Estimates, from a fitted model

Table. ML-estimated Debye temperature [K].
Ag2Lu [P6_3/mmc, No. 194] | 230
Pb0.1Sn0.91Se0.09Te0.9 | 192
Cd2Ge | 231
LaSr0.37Mn0.63CoO4 [I4/mmm, No. 139] | 425
Bi3Te4Ti | 156
As15CdLa6 | 261
BaRu2Sb2 | 236
GaLaTe2 [Amm2, No. 38] | 211
As3Fe4Yb | 284
B2IrSc [Pnma, No. 62] | 506
NbH5 | 398
CrS0.85Se0.15Br | 244
BaN4TiZn3 | 415
TlFeGeO4 | 286
B0.14Pd0.86Te2 | 202
As12Co6Sr3Y2Zn6 | 289
BaO6 | 221
Cl8O3SnV2 | 179
AlH2C3S | 288
In6Te10Zn | 170
AsBiCa3 | 255
F2Sc [Fd-3m, No. 227] | 463
CuSn2 | 231
BaNi2Sb2Ti | 254